Throughout this document, values are a machine-learned model's estimates of what the named functional would produce, not calculations or measurements. Some random noise has been added.

Going by ML-estimated HSE06, the defect binding energy (pair and separate parts all uncharged, positive means bound) for interstitial Na with a single Se atom replacing Ge as its nearest neighbour in SiGe (F-43m) should be 0.7 eV.
Density functional theory with ML-estimated HSE06 puts the neutral-pair binding energy for the F_Si substitutional defect adjacent to the Ti_Si substitutional defect in silicon at about 2.7 eV.
The ML-estimated r2SCAN value of the work of separation for the Ag(001)/HfC(001) (rock salt structure) interface with N at 0.92 monolayer coverage (remark: not checked against measurements) is 0.9 J/m².
The ML-estimated HSE06 binding energy (energy released when two neutral defects form a neutral pair) for one Sc atom in an interstitial position and the Zn_i defect in adjacent positions in the zinc-blende GaAs lattice is 0.46 eV.
Turning to the Fe interstitial attached to the vacancy-dopant cluster Sn3V in germanium (remark: all defects neutral), the ML-estimated HSE06 stepwise interstitial binding energy amounts to about 2.2 eV.
The ML-estimated HSE06 result for the defect binding energy (pair and separate parts all uncharged, positive means bound) of the 1NN complex of an extra F atom between lattice sites with the Co-on-Ge substitution in Ge is about 1.1 eV.
